Provenance: each value below was estimated by a machine-learned model emulating the named method, and none was calculated or measured. Some random noise has been added.

System: a pair of adjacent defects in zinc-blende InP comprising a single Pt interstitial and the Ge-on-In substitution; functional: ML-HSE06; pair stabilization energy (energy saved by combining two neutral defects into a neutral complex): 0.2 eV.
The pairing energy (isolated neutral defects minus neutral pair, positive if bound) for a defect pair in rutile GeO2 with an extra W atom between lattice sites next to an extra Li atom between lattice sites, according to ML-HSE06, is 0.2 eV.
What does ML-HSE06 give for the binding energy (cost of moving the two defects far apart, all species neutral) of one Ta atom in place of a host In atom and La at a site normally held by In in adjacent positions in the bixbyite In2O3 lattice? 0.4 eV.
What does ML-HSE06 give for the binding energy (separated minus paired, all defects neutral) of the Nb interstitial with interstitial Cl as its nearest neighbour in bulk 2H-MoS2? about 2.1 eV.
System: Pd at a site normally held by Zn in the first coordination shell of the Cd-on-Zn substitution in wurtzite ZnO; functional: ML-HSE06; pair binding strength (energy by which the neutral pair lies below its separate neutral constituents): 1.2 eV.
The entry for the 1NN complex of W at an interstitial site with one As atom in place of a host Sc atom in bixbyite Sc2O3 records the ML-HSE06 neutral-pair binding energy as about 2.6 eV.
If ML-HSE06 is used for the V_Zr defect immediately neighbouring the F_i defect in ZrSiO4 (I41/amd) (remark: all defects neutral), the resulting binding energy is 3.5 eV.
The ML-HSE06 prediction for the pair binding energy of a complex of Ca on the La sublattice and a vacancy left by a missing O atom at nearest-neighbour separation in hexagonal La2O3 (remark: all defects neutral) is 3.5 eV.
The ML-HSE06 pair binding energy for the first-neighbour pair formed by one As atom in place of a host P atom and the B interstitial in GaP (F-43m) (remark: all defects neutral) is 0.38 eV.
The defect binding energy (pair and separate parts all uncharged, positive means bound) that ML-HSE06 assigns to substitutional Sb on the N site and P occupying one N site in adjacent positions in the wurtzite GaN lattice is about 0.7 eV.
For one Ta atom in an interstitial position with an interstitial Hf atom as its nearest neighbour in zinc-blende GaSb (remark: all defects neutral), the pair binding energy expected from ML-HSE06 is 0.9 eV.
